Surrogate-model predictions

Ba$_2$HfS$_4$(001)/NaHoS$_2$(10$\bar{1}$4)
functional: surrogate r2SCAN+rVV10
work of separation W$_{sep}$: 0.52 J/m^2

Zr(0001) bonded to TaN-terminated TaN(0001) (ε-TaN type)
functional: surrogate r2SCAN+rVV10
remark: this method has passed no lab check, and failed one on pairs that react
work of separation W$_{sep}$: 5.18 J/m^2

LaMg$_2$(111)/Ga(111)
functional: surrogate r2SCAN+rVV10
work of separation W$_{sep}$: 2.49 J/m^2

TiSe$_2$(0001)/Na(100)
functional: surrogate r2SCAN+rVV10
work of separation W$_{sep}$: 1.16 J/m^2

Fm-3m Ag(110) on I-43d Bi4Si3O12(110)
functional: surrogate r2SCAN+rVV10
remark: this method failed a lab check: work of separation
work of separation W$_{sep}$: 0.75 J/m^2

NdPt$_2$(110)/Ta$_6$S(10$\bar{1}$)
functional: surrogate r2SCAN+rVV10
work of separation W$_{sep}$: 3.75 J/m^2

Ta$_2$Ni(110)/Ba$_2$Bi$_2$O$_5$(10$\bar{1}$)
functional: surrogate r2SCAN+rVV10
remark: this method failed a lab check: work of separation
work of separation W$_{sep}$: 3.38 J/m^2

P21/m Nb2Se3(10-1) on Pm-3m YPt3(110)
functional: surrogate r2SCAN+rVV10
work of separation W$_{sep}$: 1.94 J/m^2

Ta$_3$Al$_2$C(110)/PbS(110)
functional: surrogate r2SCAN+rVV10
remark: this method failed a lab check: work of separation
work of separation W$_{sep}$: 2.03 J/m^2

P-3m1 Ti2O(01-11) on P4/mbm Nb3B2(111)
functional: surrogate r2SCAN+rVV10
work of separation W$_{sep}$: 4.39 J/m^2

VFeSb(110)/AlP(110)
functional: surrogate r2SCAN+rVV10
work of separation W$_{sep}$: 2.53 J/m^2

BaAg$_5$(10$\bar{1}$0)/NaH(100)
functional: surrogate r2SCAN+rVV10
remark: this method failed a lab check: work of separation
work of separation W$_{sep}$: 0.59 J/m^2

Au(100)/Ti$_2$O(10$\bar{1}$0)
functional: surrogate r2SCAN+rVV10
work of separation W$_{sep}$: 4.33 J/m^2

NbB$_2$(11$\bar{2}$0)/Y$_5$Si$_3$(0001)
functional: surrogate r2SCAN+rVV10
work of separation W$_{sep}$: 2.77 J/m^2

VB(010)/Ta$_2$C(10$\bar{1}$0)
functional: surrogate r2SCAN+rVV10
work of separation W$_{sep}$: 5.93 J/m^2

Bi$_4$Se$_3$(0001)/CaF$_2$(111)
functional: surrogate r2SCAN+rVV10
remark: this method failed a lab check: work of separation
work of separation W$_{sep}$: 0.23 J/m^2

PtCoO$_2$(0001)/MgBr$_2$(0001)
functional: surrogate r2SCAN+rVV10
remark: this method failed a lab check: work of separation
work of separation W$_{sep}$: 0.91 J/m^2

P63/mmc Nd(0001) on P-6m2 MoP(10-10)
functional: surrogate r2SCAN+rVV10
work of separation W$_{sep}$: 3.35 J/m^2

trigonal Si$_3$N$_4$(10$\bar{1}$0)/ZrSe$_3$(101)
functional: surrogate r2SCAN+rVV10
work of separation W$_{sep}$: 0.94 J/m^2

Ag$_2$SO$_4$(111)/BiOI(001)
functional: surrogate r2SCAN+rVV10
work of separation W$_{sep}$: 0.39 J/m^2

Zr$_3$Ge(100)/TiAl(110)
functional: surrogate r2SCAN+rVV10
work of separation W$_{sep}$: 3.11 J/m^2

TaP(103)/Li(110)
functional: surrogate r2SCAN+rVV10
work of separation W$_{sep}$: 2.25 J/m^2

YB$_{12}$(110)/Sr$_2$GeSe$_4$(010)
functional: surrogate r2SCAN+rVV10
remark: this method failed a lab check: work of separation
work of separation W$_{sep}$: 1.44 J/m^2

TaIr$_3$(100)/SrS$_2$(112)
functional: surrogate r2SCAN+rVV10
remark: this method failed a lab check: work of separation
work of separation W$_{sep}$: 2.54 J/m^2